Properties predicted by machine learning (not calculations):

With ML-r²SCAN, we obtain for non-crystalline barium silicon oxide (Si/(Ba+Si) = 0.29) (remark: a learned potential made the glass) a static relative permittivity εr of 14.3.
Calculations on amorphous Si51Zn31As18 oxide with ML-r²SCAN (remark: a learned potential made the glass) yield a static relative permittivity εr of 6.32.
With ML-r²SCAN, we obtain for the (101) facet of orthorhombic terbium rhodium silicide (TbRhSi) in Pnma a NH3 adsorption energy (r2SCAN) of -1.01 eV.
Calculations on Ga0.9375In0.0625As/In0.3125Ga0.6875As0.9375P0.0625, coherently strained to (001)-oriented GaAs with ML-HSE06 with spin–orbit coupling (remark: this method failed a lab check) yield a CBO (In0.3125Ga0.6875As0.9375P0.0625 − In0.0625Ga0.9375As) of -0.17 eV.